Calculated results with some random noise added

We ran approximate HSE06 on the Sc_Zr–C_O pair in monoclinic ZrO2 (remark: C_O(+6) may not be converged) and found that its binding energy (positive if they attract) (C_O(+6) + Sc_Zr(-1) → C_O–Sc_Zr(+5)) is 1.45 eV.
When the Ti_Hf–Al_Hf pair in o-HfO2 (space group Pca2_1) is calculated with approximate HSE06, the transition level below conduction band (0/-1) is 5.24 eV.
We ran approximate HSE06 on the V_O–S_O pair in wurtzite ZnO (space group P6_3mc) (remark: the host may rearrange around S_O(+2)) and found that its binding energy (positive if they attract) (Fermi level at the valence band's top) is -0.03 eV.
We ran approximate HSE06 on the Li_i–S_O pair in low quartz (SiO2) (remark: the host may rearrange around S_O–Li_i(0)) and found that its binding energy (positive if they attract) (between neutral defects) is 0.21 eV.
We ran approximate HSE06 on the P_Si–P_Si pair in zircon-type HfSiO4 and found that its binding energy (positive if they attract) (P_Si(+1) + P_Si(+1) → P_Si–P_Si(+2)) is -0.03 eV.
When the Sn_Ge–Si_Ge pair in alpha-Ge is calculated with approximate HSE06, the binding energy (positive if they attract) (between neutral defects) is -0.24 eV.
We ran approximate HSE06 on interstitial Mg diffusion in CdTe (space group F-43m) (zinc-blende, 2+ charge state) and found that its migration barrier (in all three dimensions) is 0.67 eV.
When Zn on Si's site next to interstitial Cu in diamond cubic Si (space group Fd-3m) is calculated with approximate HSE06, the binding energy (positive if they attract) (Zn_Si(0) + Cu_i(+1) → Zn_Si–Cu_i(+1)) is 1.03 eV.
When the H_i–N_O pair in cubic Sc2O3 (space group Ia-3) is calculated with approximate HSE06, the binding energy (positive if they attract) (N_O(+2) + H_i(+1) → N_O–H_i(+3)) is -0.07 eV.
We ran approximate HSE06 on the V_As–Si_As pair in cubic BAs (remark: Si_As–v_As(0) can rearrange into a lower defect; v_As(0) can rearrange into a lower defect) and found that its binding energy (positive if they attract) (between neutral defects) is 1.24 eV.
When interstitial Ga diffusion in AlN (space group P6_3mc) (wurtzite, 1+ charge state) is calculated with approximate HSE06, the migration barrier (within the (0 0 1) plane) is 0.14 eV.
We ran approximate r2SCAN on interstitial Ta diffusion in Ga2O3 (space group C2/m) (β-phase, 5+ charge state) (remark: In r2SCAN a form with the displaced host atom further from the guest, or the host further rearranged, lies up to 0.3 eV below the lowest compact form; The r2SCAN search in 240 sites also met a path whose top is at only about 1.6 eV) and found that its migration barrier (along [0 1 0]) is 1.63 eV.